an ML model of the study of adsorption in HSE06 (starting from r2SCAN+rVV10's structures) predicts that the (10-14) surface of Ti2PtBN [R-3m] has an Ead of S using HSE06 of -2.27 eV.
ML-DFT-r2SCAN gives HfO2 with a largely disordered MoIn metal gate, with 2 interfacial O atoms per nm² (remark: a learned potential made the glass) an unrelaxed W_sep of 1.92 J m-2.
ML-HSE06 with spin–orbit coupling gives the GaSb/MgS0.0625Se0.9375 interface, pseudomorphic on InP0.5625Sb0.4375(110) (remark: this method failed a lab check) a valence band offset of GaSb with respect to MgS0.0625Se0.9375 of 2.34 eV.
ML-r2SCAN+rVV10 with HSE06 band edges gives a tetragonal HgCdTe2(001) [zincblende (100)]/tetragonal CuInS2(101) junction a valence band offset of HgCdTe2 with respect to CuInS2 of 0.34 eV.
ML-r2SCAN+rVV10 predicts that tetragonal BaNb7O9(001) on top of TeZnO2(01-12) (R-3m) (remark: this method failed a lab check) has a work of separation (WoS) of 1.20 J m-2.
an ML model of a dielectric-dependent hybrid with spin–orbit coupling gives the β-Al0.75In0.5Ga0.75O3/β-Al0.5Ga1.5O3 interface, pseudomorphic on β-Al0.5In0.5GaO3(010) (remark: this method failed a lab check) a conduction band offset of β-Al0.5Ga1.5O3 with respect to β-Al0.75In0.5Ga0.75O3 of 0.35 eV.
ML-DFT-HSE06 gives CaGa4As4S [R3m] an estimated E_gap of 1.37 eV.
ML-DFT-r2SCAN predicts that SmIrPt2 [P4/nmm] has a bulk resistivity at room temperature of 22.6 μΩ cm.